These calculated values have been blurred a little, so none is exact

The C-Ti pair (C$_\text{O}$–Ti$_\text{Hf}$) in o-HfO$_2$ (Pca2$_1$) was studied in approximate HSE06, where its (-3/-2) charge transition level above the VBM equals 4.84 eV.
N on O's site in alpha-Al2O3 (R-3c) was studied in approximate HSE06, where its (0/+1) charge transition level above the VBM equals 1.84 eV.
Within approximate HSE06, the Pt-Li pair (Pt$_\text{Si}$–Li$_\text{i}$) in c-Si is found to have a (0/+1) charge transition level above the VBM of 0.86 eV.